Crystal  Space group  System  Method  Remark  Result
tetragonal BaNiRuB<sub>2</sub>  No. 119  -  ML-DFT-r2SCAN  -  plasma frequency 2.18 eV
rhombohedral TiScC<sub>2</sub>  No. 166  (01-18) face  ML-DFT-PBEsol  -  surface energy 1.73 J/m2
monolayer ZrNCl supported on Ag (111)  -  -  ML-r2SCAN+rVV10  -  unrelaxed work of separation 0.42 J/m²
orthorhombic LaYGa<sub>2</sub>Si<sub>4</sub>  No. 38  -  ML-DFT-r2SCAN  -  bulk modulus 82 GPa
orthorhombic ruthenium(III) bromide  No. 59  (0 3 1) face  ML-r2SCAN+rVV10  -  surface energy 0.17 J/m2
non-crystalline cobalt-zinc-nitrogen-hydrogen (41 at.% Co, 25 at.% Zn, 15 at.% N and 19 at.% H, 1.893 g/cm3)  -  -  ML-r2SCAN+rVV10  a learned potential made the glass  formation energy 0.17 eV/atom
Sn4As3 on Si(110)  -  -  ML-DFT-r2SCAN  -  interface energy 0.59 J/m²
trigonal carbon disulfide  No. 164  (0001) face, from the bulk band edges  ML-r2SCAN+rVV10  -  ionization energy 5.93 eV